Properties predicted by machine learning (not simulated directly).

Crystal	Symmetry	Theory	Photon energy at which the direct absorption coefficient reaches 10 μm⁻¹ [eV]
LiLaF₄	No. 88	ML-r2SCAN shifted to the HSE06 gap with spin–orbit coupling	9.05
Cd₃SnTe₄	No. 122	ML-r2SCAN+rVV10 shifted to the HSE06 gap	1.84
K₂PbPuSe₄	No. 2	ML-r2SCAN+rVV10 shifted to the HSE06 gap	1.57
BaBON	No. 29	ML-r2SCAN shifted to the HSE06 gap	5.11
Hg₃TiS₂F₆	No. 164	ML-r2SCAN+U shifted to the HSE06 gap	4.84
K₄HgSb₂	No. 166	ML-r2SCAN+rVV10 shifted to the HSE06 gap	2.33
Na₅(BF₄)F₄	No. 82	ML-r2SCAN shifted to the HSE06 gap	9.65
C12H8CdRu4O2	P-1	ML-r2SCAN+rVV10 shifted to the HSE06 gap	2.93